None of the values below was calculated or measured; each is a machine-learned estimate of what the named method would yield. Some random noise has been added.

The defect-pair binding energy obtained with ML-HSE06 for a defect pair in SiGe, ordered as zinc blende (the real alloy is random) with an extra Na atom between lattice sites next to Co on the Ge sublattice (remark: all defects neutral) is 1.30 eV.
[ML-HSE06] The neutral-pair binding energy for a pair of adjacent defects in litharge-type SnO comprising Cd at a site normally held by Sn and an interstitial Li atom is 1.6 eV.
Density functional theory with ML-HSE06 puts the pair binding energy (energy of the isolated neutral defects minus that of the neutral pair) for an extra Pd atom between lattice sites immediately neighbouring As on the Si sublattice in SiGe, ordered as zinc blende (the real alloy is random) at about 0.4 eV.
Evaluating the defect-pair binding energy for one Au atom in an interstitial position next to Sc at a site normally held by Ge in SiGe (remark: all defects neutral) with ML-HSE06 gives 2.6 eV.
We consider a single Pd interstitial held at a monovacancy with four S substituted in its first shell in Si, for which the ML-HSE06 interstitial binding energy (relative to the existing neutral cluster and a distant neutral interstitial, positive if bound) is 1.18 eV.
Note that the ML-r2SCAN dopant segregation energy (positive if the dopant prefers the semiconductor interior to every interface site) for As on the Si sublattice located at the Si(001)/PtZn boundary (remark: an idealized interface) is -0.9 eV.
Our ML-HSE06 estimate of the defect-defect binding energy for Se occupying one O site as a nearest neighbour of Pd substituting for Al in α-Al2O3 (remark: all defects neutral) is 1.8 eV.
The value we adopt for the ML-HSE06 total binding energy of the BiN2V cluster in germanium (remark: all defects neutral) is 5.1 eV.
The relaxed work of separation that ML-r2SCAN assigns to Mo(110)/tetragonal zirconia-type HfO2(001) with 1.00 ML of S between film and substrate (remark: not checked against measurements) is 0.0 J/m2.
Our ML-r2SCAN estimate of the interfacial work of separation for an interface holding 1/4 ML of P between Re(0001) and rock salt-type NbN(001) (remark: not checked against measurements) is 1.01 J/m².
ML-r2SCAN+rVV10 puts the work of separation for Pd(001) on ZrO2(110) (polar orthorhombic hafnia structure) with 11.7 atoms of O per square nanometre trapped beneath the film (remark: this method failed a lab check: a work of adhesion's change between two substrates) at about 0.6 J/m2.
With exchange and correlation described by ML-r2SCAN, the solute segregation energy (energy with the dopant at its preferred interface site less that with it in the semiconductor) for the Cu interstitial placed at the TiNi2Ga-on-SiGe(001) interface (remark: an idealized interface) is -1.48 eV.
Within the ML-HSE06 approximation, the pair binding energy (energy of the isolated neutral defects minus that of the neutral pair) for the nearest-neighbour pair of Br occupying one Te site and an extra Zn atom between lattice sites in ZnTe takes the value 0.29 eV.
The value we adopt for the ML-r2SCAN+rVV10 work of adhesion (energy per area to part the interface into relaxed surfaces, leaving the impurity where the energy is lower) of the Sn(100)-on-wolframite-type ZnWO4(010) interface carrying 6.6 atoms/nm² of P (remark: this method failed a lab check: a work of adhesion's change between two substrates) is 0.32 J/m2.
With ML-r2SCAN, the interfacial segregation energy for C occupying one Si site at the SiGe(110) face beneath a layer of Cr3Si (remark: an idealized interface) is -0.9 eV.
